Estimates for ideal, clean interfaces

When CuAu(101) on lithium gallate (100) (β-NaFeO2 structure) is calculated with ML-estimated r2SCAN+rVV10 (remark: this method failed a lab check: a work of adhesion's change between two substrates), the work of separation is 1.44 J/m².
We ran ML-estimated r2SCAN+rVV10 on orthorhombic copper germanide (100) on top of orthorhombic Ti6Ge5(110) and found that its work of separation is 3.02 J/m².
When orthorhombic scandium monosilicide (001) on top of tetragonal NbPd3(001) is calculated with ML-estimated r2SCAN+rVV10, the work of separation is 3.34 J/m².
When tetragonal tetrapalladium sulfide (001) on top of cubic Ta3Al2C(100) is calculated with ML-estimated r2SCAN+rVV10, the work of separation is 5.26 J/m².
We ran ML-estimated r2SCAN+rVV10 on rhombohedral germanium telluride (11-20) on top of rhombohedral RbDyO2(10-14) and found that its work of separation is 0.49 J/m².
We ran ML-estimated r2SCAN+rVV10 on I4/mmm NbPd3(001) on R-3 YI3(0001) (remark: this method failed a lab check: work of separation) and found that its work of separation is 0.65 J/m².
When Pm-3n V3Ge(111) on P63/mmc K3P(10-10) is calculated with ML-estimated r2SCAN+rVV10 (remark: this method failed a lab check: work of separation), the work of separation is 0.96 J/m².
When F-43m ZnTe(110) on I41/amd ScPO4(100) is calculated with ML-estimated r2SCAN+rVV10, the work of separation is 0.48 J/m².
When P-3m1 SrZn2P2(10-11) on P42/mmc PtS(110) is calculated with ML-estimated r2SCAN+rVV10, the work of separation is 1.46 J/m².
When molybdenum(110) on B-ended niobium diboride (0001) (aluminium diboride structure) is calculated with ML-estimated r2SCAN+rVV10 (remark: this method has passed no lab check, and failed one on pairs that react), the work of separation is 5.09 J/m².
We ran ML-estimated r2SCAN+rVV10 on cubic palladium(111) on top of rhombohedral NaInSe2(11-20) (remark: this method failed a lab check: work of separation) and found that its work of separation is 1.71 J/m².
When cubic gallium phosphide (111)A on top of hexagonal cadmium bromide (0001) [4H polytype] is calculated with ML-estimated r2SCAN+rVV10, the work of separation is 0.31 J/m².
When tetragonal lanthanum copper oxysulfide (102) on top of cubic barium oxide (100) is calculated with ML-estimated r2SCAN+rVV10, the work of separation is 0.97 J/m².
We ran ML-estimated r2SCAN+rVV10 on vanadium(110) on aluminum phosphate (10−12) (berlinite structure) (remark: this method failed a lab check: a work of adhesion's change between two substrates) and found that its work of separation is 1.95 J/m².
We ran ML-estimated r2SCAN+rVV10 on Rh(111) on CaMoO4(001) (scheelite structure) (remark: this method failed a lab check: a work of adhesion's change between two substrates) and found that its work of separation is 1 J/m².
We ran ML-estimated r2SCAN+rVV10 on tantalum nitride (11-20) (P-6m2) on top of tetragonal AlGaAs2(100) [zincblende (110)] (remark: this method failed a lab check: work of separation) and found that its work of separation is 1.86 J/m².
We ran ML-estimated r2SCAN+rVV10 on tetragonal Hf3Ge(110) on top of orthorhombic zirconium digermanide (010) and found that its work of separation is 4.55 J/m².
When P63/mmc C(0001) on P63/mmc Be(0001) is calculated with ML-estimated r2SCAN+rVV10, the work of separation is 0.36 J/m².
When tetragonal silver indium sulfide (101) on top of rhombohedral germanium telluride (11-20) is calculated with ML-estimated r2SCAN+rVV10, the work of separation is 0.49 J/m².
We ran ML-estimated r2SCAN+rVV10 on orthorhombic Ag3Sn(100) on top of hexagonal tungsten diboride (0001) and found that its work of separation is 3.46 J/m².
When Ima2 Ba2In2O5(100) on Fm-3m PbS(110) is calculated with ML-estimated r2SCAN+rVV10, the work of separation is 1.86 J/m².
We ran ML-estimated r2SCAN+rVV10 on I4/mcm Zr2Ni(101) on P63/mmc Mg(0001) and found that its work of separation is 2 J/m².
When cubic silicon(100) on top of orthorhombic bismuth metasilicate (100) is calculated with ML-estimated r2SCAN+rVV10, the work of separation is 3.12 J/m².
When hexagonal neodymium(0001) on top of trigonal IrGe4(0001) is calculated with ML-estimated r2SCAN+rVV10, the work of separation is 3.09 J/m².
We ran ML-estimated r2SCAN+rVV10 on Os(0001) on CaWO4(112) (scheelite structure) (remark: this method failed a lab check: a work of adhesion's change between two substrates) and found that its work of separation is 0.89 J/m².
We ran ML-estimated r2SCAN+rVV10 on hexagonal ruthenium(10-10) on top of cubic cobalt disilicide (110) and found that its work of separation is 4.68 J/m².
When cubic NdCd(110) on top of cubic Ca3SnO(110) is calculated with ML-estimated r2SCAN+rVV10 (remark: this method failed a lab check: work of separation), the work of separation is 1.13 J/m².
We ran ML-estimated r2SCAN+rVV10 on Im-3m Na(100) on P63/mmc Ti2GaC(0001) and found that its work of separation is 1.27 J/m².
When P63/mmc MgMoN2(10-10) on Pbam Pb3O4(110) is calculated with ML-estimated r2SCAN+rVV10, the work of separation is 1.33 J/m².
We ran ML-estimated r2SCAN+rVV10 on cubic Mo3Al2C(100) on top of tetragonal barium hydride iodide (001) (remark: this method failed a lab check: work of separation) and found that its work of separation is 0.65 J/m².
We ran ML-estimated r2SCAN+rVV10 on hexagonal lithium niobite (0001) on top of tetragonal Sr4P2O(001) and found that its work of separation is 1.33 J/m².
We ran ML-estimated r2SCAN+rVV10 on orthorhombic bismuth oxysulfide (110) on top of tetragonal barium titanate (100) and found that its work of separation is 1.05 J/m².